Approximate values: calculated results with some random noise added.

With exchange and correlation described by approximate HSE06 hybrid DFT, the binding energy (positive if they attract) (between neutral defects) for a complex of a nitrogen dopant on an oxygen site and an aluminum dopant on a magnesium site in B1 MgO is 5.03 eV.
For Na on Cu's site next to a vacancy of Cu in Cu2O (Pn-3m) (remark: the host may rearrange around v_Cu(0)), the binding energy (positive if they attract) (between neutral defects) at the approximate HSE06 hybrid DFT level of theory is about 0.88 eV.
What does approximate HSE06 hybrid DFT give for the binding energy (positive if they attract) (between neutral defects) of a complex of a gallium dopant on an aluminum site and a gallium dopant on an aluminum site in theta-Al$_{2}$O$_{3}$? about 0.69 eV.
For a system consisting of a complex of a fluorine dopant on a sulfur site and a chlorine dopant on a sulfur site in molybdenite (MoS$_{2}$) (P6$_{3}$/mmc, #194), the approximate HSE06 hybrid DFT binding energy (positive if they attract) (between neutral defects) is about 0.19 eV.
If approximate HSE06 hybrid DFT is used for a complex of a sodium dopant on a strontium site and an aluminum dopant on a titanium site in antiferrodistortive O$_{3}$SrTi (remark: sensitive to the host's soft mode; the perfect host can distort, which the reference lacks; the host may rearrange around Al_Ti–Na_Sr(0)), the resulting binding energy (positive if they attract) (between neutral defects) is about 0.6 eV.
In the case of a complex of a sulfur dopant on a nitrogen site and a hafnium dopant on an aluminum site in wurtzite AlN, the binding energy (positive if they attract) (between neutral defects) from approximate HSE06 hybrid DFT is 0.98 eV.
Estimated binding energy (positive if they attract) (between neutral defects) for a complex of a tin dopant on a silicon site and a boron dopant on a silicon site in α-quartz O$_{2}$Si (approximate HSE06 hybrid DFT): -0.01 eV.
Approximate HSE06 hybrid DFT binding energy (positive if they attract) (between neutral defects) for a complex of a hydrogen interstitial defect and a titanium dopant on a hafnium site in HfZrO$_{4}$ (hafnium zirconium oxide) (Pc, #7, long-range-ordered alloy): 1.6 eV.
Going by approximate HSE06 hybrid DFT, the binding energy (positive if they attract) (between neutral defects) for a complex of a hydrogen interstitial defect and an aluminum dopant on a silicon site in beta-N$_{4}$Si$_{3}$ should be 3.98 eV.
The approximate HSE06 hybrid DFT result for the binding energy (positive if they attract) (between neutral defects) of Ca on Zr's site next to Sc on Zr's site in monoclinic ZrO2 (P21/c) (remark: the host may rearrange around Ca_Zr–Sc_Zr(0); the host may rearrange around Ca_Zr(0)) is about 0.4 eV.
For reference, the approximate HSE06 hybrid DFT binding energy (positive if they attract) (between neutral defects) for a complex of a germanium monovacancy and a boron dopant on a germanium site in zincblende GeSi (long-range-ordered alloy) (remark: B_Ge–v_Ge(0) can rearrange into a lower defect; v_Ge(0) can rearrange into a lower defect) is about 1.0 eV.
Entry for a complex of a cobalt interstitial defect and substitutional gallium in diamond cubic Si (Fd$\bar{3}$m, #227): approximate HSE06 hybrid DFT binding energy (positive if they attract) (between neutral defects) = about 1.90 eV.
For Ba on Hf's site next to Si on Hf's site in monoclinic HfO2 (P21/c) (remark: the host may rearrange around Ba_Hf–Si_Hf(0); the host may rearrange around Ba_Hf(0)), approximate HSE06 hybrid DFT gives the binding energy (positive if they attract) (between neutral defects) as about 2.1 eV.
